Within ML-HSE06 on a learned potential's paths, Sr vacancy (V_Sr) diffusion in Sr3SiO (space group Pnma) (ion charge: 2, path: the easiest) is found to have an Em of 0.51 eV.
Y migration by the interstitial mechanism in GdY15O24 (space group C2) (charge: 2, path: the easiest) was studied in ML-r2SCAN on a learned potential's paths, where its Em equals 1.71 eV.